Within ML-r2SCAN, Sc4Cu2PtIn in R-3m is found to have a reflectance (λ = 450 nm) of 37.6 %.
Na3LiMg6Ti3Ni3 in R3m was studied in ML-r2SCAN, where its reflectance (λ = 450 nm) equals 57.8 %.
Ni₈Sn₇Rh₄₉ in Fmmm was studied in ML-r2SCAN, where its reflectance (λ = 450 nm) equals 68.4 %.
La₃Cu₅Ni₂Pd₃F₂ in Pm was studied in ML-r2SCAN, where its reflectance (λ = 450 nm) equals 47.5 %.
Sc₂Au₃Ge₂ in C2/m was studied in ML-r2SCAN, where its reflectance (λ = 450 nm) equals 52.9 %.
Within ML-r2SCAN, Zr₂Ga₂Al in C2/m is found to have a reflectance (λ = 450 nm) of 47.3 %.
Within ML-r2SCAN, Mn₂ZnGa₂ in P4/mbm is found to have a reflectance (λ = 450 nm) of 53.6 %.
Within ML-r2SCAN, Ta₂AlRuAu₂ in F4̄3m is found to have a reflectance (λ = 450 nm) of 54.2 %.
Y₃InN₂ in P6₃/mmc was studied in ML-r2SCAN, where its reflectance (λ = 450 nm) equals 30.9 %.
Within ML-r²SCAN+rVV10, Mg₇Bi₃N₂ in Cmmm is found to have a reflectance (λ = 450 nm) of 40.6 %.
Hf₃Mg₄Be₃Pd₈Au₁₂ in Fm3̄m was studied in ML-r2SCAN, where its reflectance (λ = 450 nm) equals 52.5 %.
Within ML-r2SCAN, SrAu₁₀In in Pmmm is found to have a reflectance (λ = 450 nm) of 50.9 %.
Within ML-r2SCAN, Cu₅LiGa₂ in I4/mmm is found to have a reflectance (λ = 450 nm) of 54.3 %.
Within ML-r2SCAN, Ti₇SnP₂S₂ in I4/mmm is found to have a reflectance (λ = 450 nm) of 45.4 %.
La₉Y₃Br₁₀O₂ in Cmmm was studied in ML-r2SCAN, where its reflectance (λ = 450 nm) equals 32.5 %.
NiPt₅Sb in P4/mmm was studied in ML-r2SCAN, where its reflectance (λ = 450 nm) equals 62.8 %.
Within ML-r2SCAN, La8Ag3Ge16Pt12Rh in P-4m2 is found to have a reflectance (λ = 450 nm) of 42.4 %.
Within ML-r2SCAN, Ba₂Ag₂Sn₃ in Pmmm is found to have a reflectance (λ = 450 nm) of 45.4 %.
Within ML-r2SCAN, Sc₄CSe₂ in Cmmm is found to have a reflectance (λ = 450 nm) of 28.8 %.
TiMnAs2 in Pmn21 was studied in ML-r2SCAN, where its reflectance (λ = 450 nm) equals 46.5 %.
CrTiIr₆ in P6̄m2 was studied in ML-r2SCAN, where its reflectance (λ = 450 nm) equals 64.6 %.
Within ML-r2SCAN, Zr₂RhBGa₄ in Amm2 is found to have a reflectance (λ = 450 nm) of 48.6 %.
Nd₄AlFe₂Ru in Pmn2₁ was studied in ML-r²SCAN+rVV10, where its reflectance (λ = 450 nm) equals 54.9 %.
Within ML-r2SCAN, Zr2Pt2Pd in P4/mbm is found to have a reflectance (λ = 450 nm) of 45.9 %.